Compound, Space group, System, Functional, Remark, Result
yttrium aluminum rhodium fluoride Y2AlRh2F15, "R-3c, no. 167", -, ML-HSE, -, electronic contribution to the dielectric constant 2.27
Mn2CoSnC, P4/mmm, -, ML-GGA-PBEsol, -, predicted band gap Eg 0.00 eV
titanium dioxide, "P2_1/c, no. 14", P-on-O substitution (P_O), ML-HSE, further charges may be stable, (+/0) level relative to the valence band maximum 2.70 eV
Mg2Y on GaN(000-1), -, -, ML-r²SCAN, -, interface energy per unit area -0.64 J/m2
TiN(001) on a ZnAl2O4(001) substrate, -, -, ML-r²SCAN+rVV10 with HSE06 band edges, -, electron Schottky barrier 1.35 eV
La2Co3Ni intermetallic, "R-3m, no. 166", (11-20) facet, ML-r²SCAN, -, specific surface energy 1.03 J/m2
amorphous Hf39Al39Si16Ti6 oxide, -, -, ML-r²SCAN+rVV10, a learned potential made the glass, volumetric mass density 5.80 g/cm³
"Sr0.5Ba0.5TiO3/BaSn0.5Hf0.5O3 heterojunction, strained to NaTaO3 (001)", -, -, an ML model of a dielectric-dependent hybrid + SOC, this method failed a lab check, VBO (Ba0.5Sr0.5TiO3 − BaHf0.5Sn0.5O3) 0.79 eV
calcium iron cobalt arsenide Ca2Fe3Co3As2, "R-3m, no. 166", -, ML-r²SCAN, -, bulk modulus 91 GPa
amorphous Si21.8Ti6.8Al7.2O56.5N7.7, -, -, ML-HSE, a learned potential made the glass, predicted bandgap energy with band tails included 3.58 eV
SrHgO2, Cmcm, "Sr migration by the vacancy mechanism, charge: 2, path: the easiest", ML-HSE06 on a learned potential's paths, -, barrier height for migration 1.20 eV
"amorphous SiO2/HfO2 with a mixed-oxide dipole layer (75% Li, 25% Ba)", -, -, ML-r²SCAN, a learned potential made the glass; this method failed a lab check; the HfO2 is largely crystalline, Vth change -1.066 V
B13BrClH18O3, "P2_1, no. 4", -, ML-HSE, -, predicted band gap Eg 5.23 eV
"β-Ga0.5Al1.5O3/β-Ga1.25Al0.75O3 heterojunction, strained to β-Al0.5Ga1.5O3 (010)", -, -, an ML model of a dielectric-dependent hybrid + SOC, this method failed a lab check, CBO (β-Al0.75Ga1.25O3 − β-Al1.5Ga0.5O3) -0.72 eV
GdRu2Rh2 intermetallic, "Fddd, no. 70", (010) facet, ML-r²SCAN, -, work function 4.04 eV
bct indium, -, isolated Mn solute atom, ML-r²SCAN, -, solution energy relative to the elemental solute 0.41 eV